formula  space group  system  functional  surface energy [J/m2]
orthorhombic Cr3Li3SiSe8  Cmmm, no. 65  (110) surface plane  ML-DFT-r2SCAN  0.48